Estimated by a model fitted to DFT

antifluorite K2Te (110)/tetragonal AgInS2 (110) interface; ML-r2SCAN+rVV10; work of separation: 0.65 J/m²
orthorhombic CuSe2 (001)/tetragonal TaAs (001) interface; ML-r2SCAN+rVV10; work of separation: 3.01 J/m²
Pm-3m ErMg(100) on I4/mcm SrS2(001); ML-r2SCAN+rVV10 (remark: this method failed a lab check: work of separation); work of separation: 3.12 J/m²
Cr (110) on a CaF2 (110) substrate; ML-r2SCAN+rVV10 (remark: this method failed a lab check: a work of adhesion's change between two substrates); work of separation: 0.84 J/m²
orthorhombic CaTiO3 (100)/antifluorite K2S (110) interface; ML-r2SCAN+rVV10; work of separation: 0.83 J/m²
rhombohedral PdCoO2 (01-15)/CsCl-type HoRh (110) interface; ML-r2SCAN+rVV10; work of separation: 3.41 J/m²
P4/mmm Sr2Nb5O9(001) on R-3m Bi(01-12); ML-r2SCAN+rVV10; work of separation: 0.85 J/m²
Co(0001) on Na2O(110) (antifluorite structure); ML-r2SCAN+rVV10 (remark: this method failed a lab check: a work of adhesion's change between two substrates); work of separation: 1.22 J/m²